Surrogate-model predictions

cubic TmMg (100)/cubic MnS (100) by ML-estimated r2SCAN+rVV10 (remark: this method failed a lab check: work of separation) → work of separation 1.97 J/m²
fcc Cu (100)/cubic YSb (100) by ML-estimated r2SCAN+rVV10 → work of separation 1.84 J/m²
α-Ti₃AlC₂ (0001)/Heusler Co₂FeSi (110) by ML-estimated r2SCAN+rVV10 → work of separation 4.69 J/m²
Fd-3m Bi2Ir2O7(100) on I4/mmm CsAuCl3(001) by ML-estimated r2SCAN+rVV10 (remark: this method failed a lab check: work of separation) → work of separation 0.44 J/m²
cubic PtAl (111)/fluorite-type HgF₂ (111) by ML-estimated r2SCAN+rVV10 (remark: this method failed a lab check: work of separation) → work of separation 3.4 J/m²
hexagonal Tc (0001)/fcc Al (111) by ML-estimated r2SCAN+rVV10 → work of separation 4.79 J/m²
Pbcm TlF(100) on P21/c Bi2O3(010) by ML-estimated r2SCAN+rVV10 → work of separation 0.23 J/m²
zinc-blende BeTe (110)/rhombohedral NaTmS₂ (101̄4) by ML-estimated r2SCAN+rVV10 → work of separation 0.4 J/m²
Pm-3m YMg(110) on Pm-3m TiIr3(111) by ML-estimated r2SCAN+rVV10 → work of separation 3.73 J/m²
cubic LaRu₂ (100)/hexagonal PtSb (101̄0) by ML-estimated r2SCAN+rVV10 → work of separation 2.57 J/m²
P-3m1 SrMg2As2(0001) on P-3m1 CaZn2P2(10-11) by ML-estimated r2SCAN+rVV10 → work of separation 0.91 J/m²
cubic LaRh₂ (110)/cubic Cu₃Au (110) by ML-estimated r2SCAN+rVV10 → work of separation 3.66 J/m²
hexagonal Nb₂AlC (101̄0)/rhombohedral Ni₃C (101̄4) by ML-estimated r2SCAN+rVV10 → work of separation 2.9 J/m²
monoclinic TaTe₂ (201̄)/cubic CoSi₂ (111) by ML-estimated r2SCAN+rVV10 → work of separation 0.67 J/m²
Ca (001) in contact with C54-type TiSi₂ (111) by ML-estimated r2SCAN+rVV10 (remark: this method has passed no lab check, and failed one on pairs that react) → work of separation 1.99 J/m²
P-421m BaSe3(001) on I41/a CaZnF4(001) by ML-estimated r2SCAN+rVV10 → work of separation 0.65 J/m²